Machine-learning estimates, not calculations

{"formula": "film of Bi(0001) on Sb2S3(100)", "xc": "ML-predicted r2SCAN+rVV10", "remark": "this method failed a lab check: work of separation", "work of separation per unit area [J m⁻²]": 0.25}
{"formula": "film of Ag3Sn(100) on NiSb(10-10)", "xc": "ML-predicted r2SCAN+rVV10", "work of separation per unit area [J m⁻²]": 1.31}
{"formula": "film of c-BN(110) on LiF(100)", "xc": "ML-predicted r2SCAN+rVV10", "work of separation per unit area [J m⁻²]": 0.44}
{"formula": "film of PdCoO2(0001) on BaHI(001)", "xc": "ML-predicted r2SCAN+rVV10", "remark": "this method failed a lab check: work of separation", "work of separation per unit area [J m⁻²]": 1.22}
{"formula": "film of NdSb(100) on Ti2C(100)", "xc": "ML-predicted r2SCAN+rVV10", "work of separation per unit area [J m⁻²]": 1.82}
{"formula": "Im-3m W(100) on R-3m BaNiF6(11-20)", "xc": "ML-predicted r2SCAN+rVV10", "remark": "this method failed a lab check: work of separation", "work of separation per unit area [J m⁻²]": 4.01}
{"formula": "film of LaSe(100) on InP(100)", "xc": "ML-predicted r2SCAN+rVV10", "remark": "this method failed a lab check: work of separation", "work of separation per unit area [J m⁻²]": 1.54}
{"formula": "Ca(001) on LaAlO3(10−14) (rhombohedral perovskite structure)", "xc": "ML-predicted r2SCAN+rVV10", "remark": "this method failed a lab check: a work of adhesion's change between two substrates", "interface separation energy [J m⁻²]": 1.19}
{"formula": "film of AuZn(100) on TiN(100)", "xc": "ML-predicted r2SCAN+rVV10", "work of separation per unit area [J m⁻²]": 2.2}
{"formula": "film of CuTe(001) on Nb4O5(201)", "xc": "ML-predicted r2SCAN+rVV10", "work of separation per unit area [J m⁻²]": 0.84}
{"formula": "film of Al(111) on Li(100)", "xc": "ML-predicted r2SCAN+rVV10", "work of separation per unit area [J m⁻²]": 1.29}
{"formula": "film of TiTe2(0001) on Hf5Te4(110)", "xc": "ML-predicted r2SCAN+rVV10", "work of separation per unit area [J m⁻²]": 0.67}
{"formula": "P63/mmc Os(0001) on Pnma Ru2Si(100)", "xc": "ML-predicted r2SCAN+rVV10", "work of separation per unit area [J m⁻²]": 5.29}
{"formula": "CuZn(110) on ZrO2(001) (baddeleyite structure)", "xc": "ML-predicted r2SCAN+rVV10", "remark": "this method failed a lab check: a work of adhesion's change between two substrates", "interface separation energy [J m⁻²]": 0.89}
{"formula": "film of YPt3(110) on FeAl3Si2(001)", "xc": "ML-predicted r2SCAN+rVV10", "work of separation per unit area [J m⁻²]": 5.02}
{"formula": "film of Ba2ZrS4(001) on Rb2CaH4(001)", "xc": "ML-predicted r2SCAN+rVV10", "work of separation per unit area [J m⁻²]": 0.28}
{"formula": "film of Pb(100) on V6Si5(010)", "xc": "ML-predicted r2SCAN+rVV10", "work of separation per unit area [J m⁻²]": 1.81}
{"formula": "film of PtIn2(111) on In(001)", "xc": "ML-predicted r2SCAN+rVV10", "work of separation per unit area [J m⁻²]": 1.28}
{"formula": "film of triclinic HfZrO4(110) [baddeleyite (110)] on BaAl2Te4(100)", "xc": "ML-predicted r2SCAN+rVV10", "work of separation per unit area [J m⁻²]": 0.36}
{"formula": "I4/mcm V5Si3(101) on Fm-3m ScB12(111)", "xc": "ML-predicted r2SCAN+rVV10", "work of separation per unit area [J m⁻²]": 5.14}
{"formula": "P6/mmm ThNi2(10-11) on Pm-3m LaPd3(111)", "xc": "ML-predicted r2SCAN+rVV10", "work of separation per unit area [J m⁻²]": 2.63}
{"formula": "film of Mg(0001) on W2C(010)", "xc": "ML-predicted r2SCAN+rVV10", "work of separation per unit area [J m⁻²]": 3.07}
{"formula": "film of Pd(110) on TiGe2(111)", "xc": "ML-predicted r2SCAN+rVV10", "work of separation per unit area [J m⁻²]": 4.03}
{"formula": "film of Ba3SnO(111) on NiGe(101)", "xc": "ML-predicted r2SCAN+rVV10", "work of separation per unit area [J m⁻²]": 2}
{"formula": "film of BaZnF4(010) on Ba2MgWO6(100)", "xc": "ML-predicted r2SCAN+rVV10", "work of separation per unit area [J m⁻²]": 0.77}
{"formula": "film of PaIr3(100) on RuB2(001)", "xc": "ML-predicted r2SCAN+rVV10", "work of separation per unit area [J m⁻²]": 4.81}
{"formula": "film of ScAl3(110) on V2GaC(10-10)", "xc": "ML-predicted r2SCAN+rVV10", "work of separation per unit area [J m⁻²]": 2.21}
{"formula": "P63/mmc V2GaC(0001) on C2/m Hf2Te(001)", "xc": "ML-predicted r2SCAN+rVV10", "work of separation per unit area [J m⁻²]": 2.71}
{"formula": "film of K2PtS2(001) on Cu3TaSe4(100)", "xc": "ML-predicted r2SCAN+rVV10", "work of separation per unit area [J m⁻²]": 0.8}
{"formula": "film of Mg(0001) on W2B(211)", "xc": "ML-predicted r2SCAN+rVV10", "work of separation per unit area [J m⁻²]": 2.97}
{"formula": "Ta-ended TaB2(0001) (aluminium diboride structure)/Mg(0001) interface", "xc": "ML-predicted r2SCAN+rVV10", "remark": "this method has passed no lab check, and failed one on pairs that react", "interface separation energy [J m⁻²]": 3.02}
{"formula": "film of HfB2(10-11) on BAs(111)A", "xc": "ML-predicted r2SCAN+rVV10", "remark": "this method failed a lab check: work of separation", "work of separation per unit area [J m⁻²]": 2.71}